Surrogate-model predictions

We ran ML-predicted r2SCAN+rVV10 on a Zr3AlN (001)/LaPd3 (110) stack and found that its work of separation is 3.6 J/m².
We ran ML-predicted r2SCAN+rVV10 on a CuAu3 (100)/Pd3Te2 (110) stack and found that its work of separation is 2.2 J/m².